Surrogate-model predictions

## Pm-3m SrTl(111) on Cmc21 Ge2ON2(110)
ML-estimated r2SCAN+rVV10 results
remark: this method failed a lab check: work of separation
separation work: 2.69 J/m^2

## I-42d CuBSe2(101) on Pnma Sr2Sn(100)
ML-estimated r2SCAN+rVV10 results
separation work: 1.52 J/m^2

## Cmcm YSi(001) on Fm-3m LaH2(111)
ML-estimated r2SCAN+rVV10 results
separation work: 1.37 J/m^2

## SiGe(110) [F-43m] with a CdP2(100) [Pna21] overlayer
ML-estimated r2SCAN+rVV10 results
separation work: 1.33 J/m^2

## BaHCl(001) [P4/nmm] with an AlO2H(100) [Pnma] overlayer
ML-estimated r2SCAN+rVV10 results
separation work: 0.54 J/m^2

## Ti5Al2C3(0001) [R-3m] with a VTc(110) [Pm-3m] overlayer
ML-estimated r2SCAN+rVV10 results
separation work: 5.08 J/m^2

## ZrN(100) [Fm-3m] with a Cr3Si(100) [Pm-3n] overlayer
ML-estimated r2SCAN+rVV10 results
separation work: 3.7 J/m^2

## RbTmO2(0001) [R-3m] with a TaS2(0001) [P63/mmc] overlayer
ML-estimated r2SCAN+rVV10 results
remark: this method failed a lab check: work of separation
separation work: 0.63 J/m^2